compound; method; remark; electron barrier [eV]
monolayer SnSe2/RuO2 (110); ML-r2SCAN+rVV10 with HSE06 band edges; this method failed a lab check; 0.4
monolayer GeSe on Sn(101); ML-r2SCAN+rVV10 with HSE06 band edges; this method failed a lab check; 0.9
monolayer MoSSe (Se side down) on Au(111); ML-r2SCAN+rVV10 with HSE06 band edges; this method failed a lab check; 0.9
monolayer GaSe/Bi (0001); ML-r2SCAN+rVV10 with HSE06 band edges; this method failed a lab check; 0.6
monolayer SnSe/Mo (111); ML-r2SCAN+rVV10 with HSE06 band edges; this method failed a lab check; 0.6
monolayer Bi2Te3/V (110); ML-r2SCAN+rVV10 with HSE06 band edges; this method failed a lab check; -0.6
monolayer PbI2/TiN (100); ML-r2SCAN+rVV10 with HSE06 band edges; this method failed a lab check; -0.6
monolayer SnS2/In (101); ML-r2SCAN+rVV10 with HSE06 band edges; this method failed a lab check; 0.2
monolayer PtSe2/TiN (100); ML-r2SCAN+rVV10 with HSE06 band edges; this method failed a lab check; 0.5
monolayer MoTe2/TiS2; ML-r2SCAN+rVV10 with HSE06 band edges; this method failed a lab check; 1.4
monolayer PtSe2 on Co(0001); ML-r2SCAN+rVV10 with HSE06 band edges; this method failed a lab check; 1.1
monolayer ZrS3 on Cd(0001); ML-r2SCAN+rVV10 with HSE06 band edges; this method failed a lab check; 0.0